# Estimates from a network trained on simulations for real and hypothetical materials

According to ML-r²SCAN with HSE06 band edges, N substituting for P in InB3P4 (P-1) (remark: further charges may be stable) has an acceptor ionization energy (-/0) of 1.2 eV.

According to ML-r²SCAN+rVV10 with HSE06 band edges, Ge substituting for P in SiP (silicon phosphide) (Cmc21) (remark: further charges may be stable) has an acceptor ionization energy (-/0) of 0.5 eV.

According to ML-PBE0, Mn substituting for Si in zircon-type hafnium orthosilicate (remark: further charges may be stable) has an acceptor ionization energy (-/0) of 2.6 eV.

According to ML-r²SCAN+rVV10 with HSE06 band edges, a Ba-site vacancy in BaAg2SnSe4 (I222) (remark: further charges may be stable) has an acceptor ionization energy (-/0) of 0.0 eV.

At the ML-DD-RSH-CAM level, a F-site vacancy in SrZrF6 (strontium hexafluorozirconate) (Cmme) (remark: further charges may be stable) shows an acceptor ionization energy (-/0) of 9.3 eV.

At the ML-hybrid DFT (HSE06) level, Al substituting for Zr in K2ZrSi3O9 (P63/m) (remark: further charges may be stable) shows an acceptor ionization energy (-/0) of 1.2 eV.

At the ML-hybrid DFT (HSE06) level, a Ti-site vacancy in Pb2ZrTiO6 (PZT 50/50) (R3) (remark: further charges may be stable) shows an acceptor ionization energy (-/0) of 0.8 eV.

At the ML-hybrid DFT (HSE06) level, Nb substituting for Zr in ZrW2O8 (zirconium tungstate) (P213) (remark: further charges may be stable) shows an acceptor ionization energy (-/0) of 4.5 eV.

According to ML-hybrid DFT (HSE06), a P-site vacancy in Si2B7P7 (R3m) (remark: further charges may be stable) has an acceptor ionization energy (-/0) of 1.0 eV.

According to ML-DD-RSH-CAM, Li substituting for Ca in CaH2P2O7 (calcium dihydrogen diphosphate) (C2/c) (remark: further charges may be stable) has an acceptor ionization energy (-/0) of 3.5 eV.

According to ML-hybrid DFT (HSE06), interstitial H in PbBi12O20 (I23) (remark: further charges may be stable) has an acceptor ionization energy (-/0) of 2.7 eV.

According to ML-hybrid DFT (HSE06), Al substituting for Ti in MgTiO3 (magnesium metatitanate) (R3c) (remark: further charges may be stable) has an acceptor ionization energy (-/0) of 1.0 eV.

At the ML-r²SCAN with HSE06 band edges level, Nb on Hf's site in Ba4Hf3O10 (I4/mmm) (remark: further charges may be stable) shows an acceptor ionization energy (-/0) of 4.5 eV.

At the ML-hybrid DFT (HSE06) level, C substituting for N in SrSi6N8 (Imm2) (remark: further charges may be stable) shows an acceptor ionization energy (-/0) of 1.5 eV.

At the ML-hybrid DFT (HSE06) level, Cu at an interstitial site in AlNbO4 (aluminium niobate) (C2/m) (remark: further charges may be stable) shows an acceptor ionization energy (-/0) of 4.7 eV.